Machine-learning estimates for known or invented materials

the ZrSiO₄ (100)/GaSe (0001) (P6₃/mmc) interface was studied in ML-r2SCAN+rVV10 with HSE06 band edges, where its band offset VBM(ZrSiO₄) − VBM(GaSe) equals -3.47 eV.

Within ML-r2SCAN, GeWSiN₄ (R3m) is found to have a clamped-ion permittivity ε∞ computed with the r2SCAN functional of 6.70.

TiVBr2Cl2F2 (P-1) was studied in ML-r2SCAN+U+rVV10, where its hole effective mass equals 12.3 m_e.

Ni3ZnTe2 (P63/mmc) was studied in ML-r2SCAN, where its resistivity ρ at 300 K equals 28.5 μΩ cm.